# Approximate values from a learned model for materials that may not exist (not first-principles results)

compound; symmetry; case; method; result
ZrTiAuIn; No. 99; -; ML-DFT-r2SCAN; cohesive energy 4.50 eV/atom
dizirconium carbide; No. 166; neutral point defect Vac_C, C-rich growth conditions; ML-r2SCAN+rVV10; change of net moment 0.00 μB
Sc4In5Cr2; No. 10; -; ML-DFT-r2SCAN; elastic constant (C66) 48.7 GPa
Zn2OS; No. 8; -; ML-DFT-r2SCAN; vibrational free energy (200 K) 31.7 meV/atom
CoAg8Ir3; Pmna; -; ML-DFT-r2SCAN; longitudinal sound speed 3.99 km/s
YbZrIn; P-62m; -; ML-DFT-r2SCAN; interband ε2 (1.25 eV) 29.8
K2MgV2O7; No. 113; -; ML-r2SCAN+U; lead of parallel spins over the best other order 0 meV per magnetic atom
Cu4V6MoTcO24; No. 14; -; ML-r2SCAN+U+rVV10; net magnetic moment 0.037 μB/atom
Ba2CaCu4Sn2; No. 12; -; ML-DFT-r2SCAN; predicted band gap with spin-orbit coupling 0.00 eV
MgTi4N4; I4/m; -; ML-DFT-r2SCAN; mean interband ε2 from 800 to 2500 nm 35.2
CoInPb3; No. 12; -; ML-DFT-r2SCAN; interband ε2 (0.75 eV) 56
Sr2NiTe3; Pnma; -; ML-DFT-r2SCAN; electron polaron mass 1.34 m_e